Surrogate-model predictions

Crystal & Case & Method & Migration enthalpy [eV] \\
\hline
C54 TiSi2 & Co_Si bound to a nearest-neighbour Si vacancy & surrogate r2SCAN & 1.15 \\